# Neural-network predictions for materials that may not exist

We ran ML-r2SCAN on CaAg2Zn2 in I4/mmm and found that its ωp is 6.6 eV.
We ran ML-r2SCAN on BiIr₂O₇ in Pbcn and found that its ωp is 1.8 eV.
When LaMnAgSi₂ in I4̄m2 is calculated with ML-r2SCAN, the ωp is 3.3 eV.
When LaAu₂Al in Pnma is calculated with ML-r2SCAN, the ωp is 2.8 eV.
We ran ML-r2SCAN on K₂Ru₂Si₂C in C2/m and found that its ωp is 3.0 eV.
When Co₂NiGa₃ in P3̄m1 is calculated with ML-r2SCAN, the ωp is 4.9 eV.
When TaTi₉AlC₅ in I4/m is calculated with ML-r2SCAN, the ωp is 2.7 eV.
We ran ML-r2SCAN on Ba₃LaGa₂Sn₃ in P3 and found that its ωp is 1.5 eV.
When HfZrSnC in P6₃mc is calculated with ML-r2SCAN, the ωp is 5.0 eV.
We ran ML-r2SCAN on SrHo₂Ge₆Pt₃ in R3m and found that its ωp is 3.2 eV.
We ran ML-r2SCAN on La₆Ru₇Al₁₆ in Fm3̄m and found that its ωp is 2.1 eV.
We ran ML-r2SCAN on MgZr₆Fe₆ in Immm and found that its ωp is 2.1 eV.